{"formula": "SrLaMnTiO6", "sg": "P1", "xc": "ML-r²SCAN+U", "formation energy [eV per atom]": -3.2}